{"compound": "amorphous YSiTiOxNy (Y:Si:Ti = 53:37:10, O:N = 77:23)", "method": "ML-DFT-r2SCAN", "remark": "a learned potential made the glass", "energy of formation (E_form) [eV/atom]": -2.95}
{"compound": "amorphous Ge₀.₄₁Te₀.₁₈S₀.₄₁", "method": "ML-r2SCAN+rVV10", "remark": "a learned potential made the glass", "formation energy relative to the pure elements [eV/atom]": -0.14}
{"compound": "Zr₂MoTc", "space_group": "Fm3̄m", "method": "ML-DFT-r2SCAN", "bulk modulus [GPa]": 169}
{"compound": "V₅Zn₂", "space_group": "I4/mmm", "method": "ML-DFT-r2SCAN", "bulk modulus [GPa]": 133}
{"compound": "Gd₆Pd₂Al", "space_group": "Immm", "method": "ML-DFT-r2SCAN", "formation enthalpy [eV/atom]": -0.49}
{"compound": "BaCu₂Si (112̄4)", "space_group": "P6₃/mmc", "method": "ML-DFT-r2SCAN", "surface energy σ [J m⁻²]": 0.87}
{"compound": "amorphous Al₀.₆₈Ge₀.₃₂O₁.₆₆", "method": "ML-DFT-r2SCAN", "remark": "a learned potential made the glass", "static relative permittivity": 8.8}
{"compound": "CuAu(101) on LaInO3(100) (orthorhombic perovskite structure)", "method": "ML-r2SCAN+rVV10 with HSE06 band edges", "Schottky barrier Φn [eV]": 1.82}
{"compound": "rubidium dibromoiodide (RbIBr₂)", "space_group": "P4/mmm", "method": "ML-r2SCAN+rVV10", "hole effective mass mh* [m_0]": 1.33}
{"compound": "CuAuPtS₃ (001)", "space_group": "P2₁/m", "system": "from the bulk band edges", "method": "ML-DFT-HSE06", "VBM depth below vacuum [eV]": 5.75}
{"compound": "amorphous Ta₀.₃₈Ti₀.₂₆Bi₀.₂Si₀.₁₆O₂.₀₉", "method": "ML-r2SCAN+rVV10", "remark": "a learned potential made the glass", "Young's modulus [GPa]": 81}
{"compound": "Mo(111)–1L-MoSi₂N₄ interface", "method": "ML-r2SCAN+rVV10", "unrelaxed work of adhesion [J m⁻²]": 0.54}